ScPd4Ti3 (P4/mmm) by ML-r²SCAN => estimated band gap 0.00 eV
IrHfTi2Sb2 (I-42d) by ML-r²SCAN => estimated band gap 0.00 eV